Predictions of a model fitted to DFT for known or invented materials (not first-principles results)

With ML-HSE, we obtain for Ga$_2$Os$_2$Zr$_3$ (Immm, no. 71) a predicted band gap of 0.0 eV. With ML-HSE, we obtain for K2TiI6 (Fm-3m) a predicted band gap of 1.6 eV. With ML-HSE, we obtain for BaEr2PtO5 (Pnma) (remark: 4f levels left out) a predicted band gap of 3.8 eV. Calculations on ThLi$_2$Rb$_2$Se$_2$S$_2$ (P$\bar{6}$m2, no. 187) with ML-HSE yield a predicted band gap of 3.2 eV. Calculations on CaTaVO6 (P42nm) with ML-HSE yield a predicted band gap of 2.7 eV. Calculations on K4OI2 (I4/mmm) with ML-HSE yield a predicted band gap of 2.4 eV. Calculations on Ba4Ca2Si6O12(SnN2)3N2 (P-1) with ML-PBE0 yield a predicted band gap of 4.8 eV. With ML-HSE, we obtain for Ga$_4$Pd$_3$CaSr$_2$ (P$\bar{4}$m2, no. 115) a predicted band gap of 0.0 eV. Calculations on V$_2$TaO$_6$ (P4$_2$/mnm, no. 136) with ML-HSE yield a predicted band gap of 1.3 eV. With an ML model of an optimally tuned hybrid with spin-orbit coupling, we obtain for Ca$_{15}$PoS$_{14}$ (I4$_1$, no. 80) a predicted band gap of 3.1 eV. With ML-HSE, we obtain for MgLa$_6$Si$_2$Te$_7$S$_7$ (Cm, no. 8) a predicted band gap of 1.8 eV. With ML-HSE, we obtain for Y$_2$WO$_{10}$Te$_2$ (C2/c, no. 15) a predicted band gap of 4.6 eV.